Estimates for ideal, clean interfaces

Q: What does ML-estimated r2SCAN+rVV10 give for hexagonal Be (10-11) on tetragonal CuInSe2 (101) (remark: this method failed a lab check: work of separation)?
A: The work of separation is 1.3 J/m^2.

Q: What does ML-estimated r2SCAN+rVV10 give for cubic Ta (111) on tetragonal Pr2O2Te (101) (remark: this method failed a lab check: work of separation)?
A: The work of separation is 1.82 J/m^2.

Q: What does ML-estimated r2SCAN+rVV10 give for tetragonal Nb4O5 (201) on cubic Rh2P (111)?
A: The work of separation is 2.02 J/m^2.

Q: What does ML-estimated r2SCAN+rVV10 give for cubic VIr3 (110) on cubic BN (110) (remark: this method failed a lab check: work of separation)?
A: The work of separation is 3.07 J/m^2.